GaNiSc [No. 63] / ML-r²SCAN / λ at the reflectance dip: 505 nm
Zn(0001) on top of Si-ended Ti3SiC2(0001) (312 MAX type) / ML-r2SCAN+rVV10 (remark: this method failed a lab check) / contact angle: 0 deg
Ir7MnSr24O48 [No. 2] / ML-r²SCAN / 66 component of the elastic stiffness tensor in Voigt notation: 49.2 GPa
C28H28Cl2Mg2Ta4O10 [No. 2] / ML-r2SCAN+rVV10 / incompressibility K: 13 GPa
ScCsP2S6 [No. 149] / ML-r2SCAN+rVV10 / ZPVE: 47.3 meV per atom
AuNi2Ba [No. 111] / ML-r²SCAN / v_l: 3.34 km s⁻¹
PbZn2Ag3S6 [No. 12] / ML-r²SCAN / resistivity × MFP along the best axis: 22.5 ×10⁻¹⁶ Ω m²
BRh4Pt4 [No. 1] / ML-r²SCAN / reflectivity at 650 nm: 75.7 %